ML estimates for known or invented materials

We ran ML-HSE06 + SOC on an Al0.9375In0.0625P/AlSb0.5As0.5 heterostructure, (110) orientation, at the in-plane lattice constant of GaP0.875Sb0.125 (remark: this method failed a lab check) and found that its electron barrier from the first layer into the second layer is -0.2 eV.